Formula  Space group  Case  Method  Remark  Result
YCu₅/GaN(10-10) interface  -  -  ML-r2SCAN with HSE06 band edges  this method failed a lab check  n-type Schottky barrier 0.92 eV
MgPt₉Ga₂  P4/mmm  (1 0 1) slab  ML-r2SCAN  -  γ_surf 1.79 J m⁻²
C₈H₁₆Au₂N₈Pt  P-1  -  ML-r2SCAN and r2SCAN+rVV10  -  static dielectric constant ε_0 4.66
ThRh2  P6/mmm  (11-22) surface  ML-r2SCAN  -  E_vac − E_F 3.57 eV
NaBa₂Zr₃O₈(OH)  Pm  -  ML-r2SCAN  -  incompressibility 126 GPa
Sm-type holmium  -  -  ML-r2SCAN  -  free-carrier plasma frequency 2.99 eV
Nb₄PtSi  P4/mcc  -  ML-r2SCAN  -  ρ(300 K) 110 uOhm cm
SbCuS  Pnma  migration of the Sb vacancy, ion charge: 1, path: the easiest  ML-r2SCAN on a learned potential's paths  -  E_mig 0.82 eV
In0.5Ga0.5As/Al0.875Ga0.125As on ZnSe(110)  -  -  ML-HSE06 with spin–orbit coupling  this method failed a lab check  conduction band offset of the second layer with respect to the first layer 0.42 eV
LaMgSn  Pnma  -  ML-r2SCAN  -  modulus of elasticity in shear 32.9 GPa
Mg₂TaN₃  Cmcm  -  ML-r2SCAN  without LO-TO splitting  maximum zone-center phonon frequency (no LO-TO splitting) 860 1/cm
Li₆CaPa₂Ni₃Se₁₂  P-1  Ni on the Ca site (NiCa)  ML-HSE06  further charges may be stable  (0/-) level relative to the valence band maximum 1.15 eV
SrAl₂Te₂O₂  C2/m  interstitial Sr diffusion, ion charge: 2, path: the easiest  ML-r2SCAN on a learned potential's paths  -  E_mig 0.90 eV
Ca₂Sb₂B  Immm  -  ML-r2SCAN  -  modulus of elasticity in shear 21.9 GPa
a-Ge₁₃Te₈₇  -  -  ML-r2SCAN+D3  a learned potential made the glass  formation energy per atom 0.10 eV atom⁻¹
Ba₄Sr₂Sn₃O₁₂  P4mm  migration of the O vacancy, ion charge: -2, path: the easiest  ML-HSE06 on a learned potential's paths  -  E_mig 0.57 eV
Cu2SiTe2S  Cmc21  (100) surface  ML-r2SCAN+rVV10  -  E_vac − E_VBM 4.71 eV
Cu₄WAuN₂O₁₂  P-3  -  ML-r2SCAN+rVV10  -  formation energy from the elements -0.77 eV atom⁻¹
amorphous As18Ge7Te63Se12  -  -  ML-r2SCAN+D3  a learned potential made the glass  formation energy per atom 0.08 eV atom⁻¹
BaMg₁₄Se₇S₈  Imm2  missing Mg atom (VMg), defect formation energy minimized over growth conditions  ML-r2SCAN+rVV10 with HSE06 band edges  further charges may be stable  ΔH_f (E_F = E_VBM + E_g/2) 1.15 eV
TaNV₂O₆  R3  -  ML-r2SCAN+U  -  hole effective mass 3.2 mₑ
TiRu/amorphous Al₂O₃  -  -  ML-r2SCAN  a learned potential made the glass  work of separation with slabs frozen at the interface geometry 2.82 J m⁻²
C₂₄H₁₂B₂N₄S₄  P-1  -  ML-r2SCAN+rVV10  -  conduction-band effective mass 3.2 mₑ
CaAg₂  I4/mmm  neutral missing Ag atom (VAg), Ag-rich  ML-r2SCAN  -  formation energy 0.52 eV